Provenance: each value below was estimated by a machine-learned model emulating the named method, and none was calculated or measured. Some random noise has been added.

Estimated r2SCAN+rVV10 predicts the separation energy per unit area (after relaxation, impurity kept on the side that minimizes the energy) for rutile-type GeO2(110) coated with Pt(111), with 9.8e14 Cl atoms per square centimetre at the boundary (remark: this method failed a lab check: a work of adhesion's change between two substrates) to be about 0.7 J/m2.
For the interfacial segregation energy for substitutional C at the interface between NiB (relaxed from COD 9008947) and Si(110) (remark: an idealized interface), the estimated r2SCAN value is -0.42 eV.
If you need the interfacial segregation energy for interstitial S at the interface of amorphous In0.8Nb0.2O1.7 on Si(001) (remark: an idealized interface; a learned potential made the glass), estimated r2SCAN gives about -3.4 eV.
Estimated segregation energy (energy change on moving the dopant from inside the semiconductor to its most stable interface site) for Al at a site normally held by Si placed at the Ta2Ni-on-Si(111) interface (remark: an idealized interface) (estimated r2SCAN): -0.9 eV.
The estimated r2SCAN result for the segregation energy (negative when the best interface site is more stable than a site inside the semiconductor) of substitutional Bi on the Si site at the interface between Pd (fcc) and Si(110) (remark: an idealized interface) is -1.9 eV.
The estimated HSE06 data give the neutral complex binding energy for bulk 2H-WS2 with Ta at an interstitial site sitting right next to P substituting for S as about 1.92 eV.
We report the estimated HSE06 pair stabilization energy (energy saved by combining two neutral defects into a neutral complex) for substitutional Te on the O site directly beside Ca on the Y sublattice in Y2O3 (Ia-3) as about 1.1 eV.
With the estimated HSE06 functional, the pair stabilization energy (energy saved by combining two neutral defects into a neutral complex) for the P-on-Ge substitution next to Fe occupying one Ge site in SiGe, ordered as zinc blende (the real alloy is random) works out to about 1.4 eV.
Within the estimated HSE06 approximation, the pairwise binding energy for a substitutional Cl atom with the Co_Si substitutional defect as its nearest neighbour in Si (remark: all defects neutral) takes the value about 1.5 eV.
Estimated HSE06 puts the neutral complex binding energy for interstitial Na directly beside one Sn atom in place of a host Ge atom in SiGe, ordered as zinc blende (the real alloy is random) at -0.08 eV.
The table lists the estimated HSE06 binding energy (neutral pair relative to its separate neutral parts, positive if bound) for a pair of adjacent defects in MgO comprising the Nb interstitial and a single Zn atom replacing Mg as 2.3 eV.
Using estimated HSE06, we find that the binding energy (separated minus paired, all defects neutral) for one Na atom in place of a host Al atom directly beside an interstitial Zn atom in Al2O3 (R-3c) is about 7.41 eV.
This section concerns the W(110)/SiO2(111) (α-cristobalite structure) interface after the addition of P impurities at 2.9e14 cm⁻² (remark: this method failed a lab check: a work of adhesion's change between two substrates), whose relaxed work of separation (impurity left on the energetically preferred surface) in estimated r2SCAN+rVV10 is about 0.4 J/m2.
